These calculated values have been blurred a little, so none is exact

We ran approximate HSE06 on Cd_Zn + V_Zn complex, q = -2 in ZnSe (zinc-blende) and found that its migration barrier (in all three dimensions) is 1.48 eV.

We ran approximate r2SCAN on vanadium interstitial migration in rhombohedral LiO₃Ta (R3c) (q=+2, unpaired electrons: 3) and found that its migration energy (E_m) for three-dimensional transport is 2.43 eV.

We ran approximate r2SCAN on Sn-site La with an adjacent Sn vacancy [-5] in SnO2 (rutile) (remark: The guest and the vacancy have formal charges of one sign, so they may repel, and be kept together only by the definition) and found that its migration barrier (along [0 0 1]) is 3.01 eV.

We ran approximate r2SCAN on interstitial Pd with charge 0 in litharge-type SnO and found that its hopping barrier for long-range diffusion (within the (0 0 1) plane) is 0.86 eV.

When interstitial Pt with charge 0 in MoS2 (P63/mmc) (bulk 2H) is calculated with approximate r2SCAN (remark: r2SCAN's barrier changed by -0.10 eV from the smaller supercell to the larger, so it may not be converged in the cell's size), the rate-limiting migration barrier (within the (0 0 1) plane) is 0.66 eV.

When B_i in charge state +3 in monoclinic ZrO2 is calculated with approximate r2SCAN, the long-range migration barrier (along [0 0 1]) is 0.3 eV.

When In-site Be with an adjacent In vacancy in charge state -4 in InP (zinc-blende) is calculated with approximate HSE06 (remark: The guest and the vacancy have formal charges of one sign, so they may repel, and be kept together only by the definition), the migration energy (in all three dimensions) is 2.14 eV.

When Al(i) in charge state +3 in MgO (rock-salt) is calculated with approximate r2SCAN, the rate-limiting migration barrier (in all three dimensions) is 0.84 eV.

When diffusing Ni interstitials in charge state +2 in HfO2 (polar orthorhombic, unpaired electrons: 2) is calculated with approximate r2SCAN, the migration barrier (along [0 0 1]) is 2.17 eV.

We ran approximate r2SCAN on the +3 state of vacancy-mediated Cl_O (V_O partner) in θ-Al2O3 and found that its migration barrier (along [0 1 0]) is 2.71 eV.

We ran approximate r2SCAN on N on O moving with a neighbouring V_O carrying total charge +1 in rhombohedral LaAlO3 and found that its migration barrier (in all three dimensions) is 1.34 eV.

We ran approximate r2SCAN on Pd(Ti) diffusing via V(Ti) in TiN (Fm-3m) (rock-salt) and found that its migration enthalpy (in all three dimensions) is 3.62 eV.

We ran approximate hybrid DFT (HSE06) on vanadium migration by the interstitial mechanism in GaP (F-43m) (zinc-blende, charge 0, unpaired electrons: 5) and found that its migration barrier for 3D diffusion is 1.13 eV.

When mobile interstitial B in W (Im-3m) (bcc) is calculated with approximate r2SCAN, the migration enthalpy (in all three dimensions) is 1.49 eV.

When the F_O–V_O complex in charge state +3 in Sc2O3 (bixbyite) is calculated with approximate r2SCAN (remark: The guest and the vacancy have formal charges of one sign, so they may repel, and be kept together only by the definition), the migration energy (in all three dimensions) is 0.64 eV.

When interstitially diffusing Al in the +3 charge state in BN (F-43m) (zinc-blende) is calculated with approximate r2SCAN, the hopping barrier for long-range diffusion (in all three dimensions) is 2.64 eV.

When substitutional Co on the Ir sublattice diffusing with a Ir vacancy in Ir (fcc) is calculated with approximate r2SCAN, the hopping barrier for long-range diffusion (in all three dimensions) is 1.66 eV.

When Be migration by the interstitial mechanism in ZrSiO4 (I41/amd) (zircon-type, charge +2) is calculated with approximate r2SCAN, the migration barrier (along [0 0 1]) is 0.47 eV.

When Ti_int [+1] in WSe2 (bulk 2H, unpaired electrons: 3) is calculated with approximate HSE06, the long-range migration barrier (within the (0 0 1) plane) is 1 eV.

When interstitial As diffusion in HfSiO4 (I41/amd) (zircon-type, charge -1) is calculated with approximate r2SCAN, the migration barrier (along [0 0 1]) is 0.3 eV.

When the +2 state of interstitial Mo atoms in Si2N2O (orthorhombic, unpaired electrons: 4) is calculated with approximate r2SCAN, the migration enthalpy (along [0 0 1]) is 0.96 eV.

We ran approximate r2SCAN on Zr atom at an interstitial site, q = +4 in Y3Al5O12 (Ia-3d) (garnet) (remark: In r2SCAN a form with the displaced host atom further from the guest, or the host further rearranged, lies up to 0.2 eV below the lowest compact form) and found that its long-range migration barrier (in all three dimensions) is 1.94 eV.

When Sb_i(+1) in BAs (F-43m) (zinc-blende) is calculated with approximate r2SCAN, the hopping barrier for long-range diffusion (in all three dimensions) is 3.05 eV.

When mobile interstitial Mg with charge +2 in SiC (P63mc) (4H) is calculated with approximate HSE06, the hopping barrier for long-range diffusion (within the (0 0 1) plane) is 2.31 eV.

When interstitial gold diffusion in CaF2 (Fm-3m) (fluorite-type, charge +1) is calculated with approximate r2SCAN, the migration enthalpy (in all three dimensions) is 1.24 eV.

When Ti migration by the interstitial mechanism in ZnTe (F-43m) (zinc-blende, charge +1, unpaired electrons: 3) is calculated with approximate HSE06, the migration energy (in all three dimensions) is 1.64 eV.

When In hopping via vacancies in ZnO (P63mc) (wurtzite, on Zn's site, paired with a vacancy of Zn, charge -1) is calculated with approximate HSE06, the energy barrier for diffusion (excluding formation) (within the (0 0 1) plane) is 1.36 eV.

We ran approximate r2SCAN on Al in interstitial configuration in the +1 charge state in Cu2O (Pn-3m) (cuprite) (remark: The r2SCAN search in the smaller supercell gave a path whose top lies 0.6 eV above this path's highest saddle in that same cell; r2SCAN's barrier changed by +0.35 eV from the smaller supercell to the larger, so it may not be converged in the cell's size; In r2SCAN a form with the displaced host atom further from the guest, or the host further rearranged, lies up to 0.2 eV below the lowest compact form) and found that its activation energy for migration (in all three dimensions) is 0.34 eV.

We ran approximate r2SCAN on Co(i)(+2) in In2O3 (bixbyite, unpaired electrons: 3) and found that its rate-limiting migration barrier (in all three dimensions) is 0.6 eV.

When diffusing C interstitials in the -2 charge state in AlN (P63mc) (wurtzite) is calculated with approximate r2SCAN (remark: In r2SCAN a form with the displaced host atom further from the guest, or the host further rearranged, lies up to 0.1 eV below the lowest compact form), the energy barrier for diffusion (excluding formation) (in all three dimensions) is 1.44 eV.

We ran approximate r2SCAN on migration of interstitial phosphorus in SiGe (F-43m) (ordered zinc-blende, charge +1) and found that its diffusion barrier (in all three dimensions) is 0.36 eV.

We ran approximate r2SCAN on Ru(Ta) diffusing via V(Ta) in TaC (Fm-3m) (rock-salt) (remark: The lowest form has the vacancy as far from the guest as the definition allows, so they may repel, and be kept together only by the definition) and found that its migration barrier (in all three dimensions) is 4.95 eV.